Neural-network predictions for possibly hypothetical materials (not simulated directly):

crystal; symmetry; case; functional; remark; result
PbHfO₃/PbZrO₃ heterostructure, (001) orientation, at the in-plane lattice constant of LaYO₃; -; -; an ML model of a dielectric-dependent hybrid + spin-orbit coupling; this method failed a lab check; conduction-band offset (PbZrO₃ minus PbHfO₃) 0.1 eV
Ag (silver); P6₃/mmc; dilute Sc dopant; ML-r2SCAN; -; heat of solution with respect to the pure elemental solute -0.4 eV